Estimated by a model fitted to DFT

Crystal  Functional  Remark  Interface separation energy [J/m2]
monoclinic Ir$_{4}$Si$_{5}$ (100)/post-perovskite CaPtO$_{3}$ (010) interface  ML-estimated r2SCAN+rVV10  this method failed a lab check: work of separation  1.4
orthorhombic InS (010)/orthorhombic Cs$_{2}$S$_{3}$ (110) interface  ML-estimated r2SCAN+rVV10  -  0.3
cubic GaSb (100)/cubic CsAu (110) interface  ML-estimated r2SCAN+rVV10  -  0.7
hexagonal Ti$_{2}$GaC (0001)/orthorhombic V$_{2}$B$_{3}$ (010) interface  ML-estimated r2SCAN+rVV10  -  4.5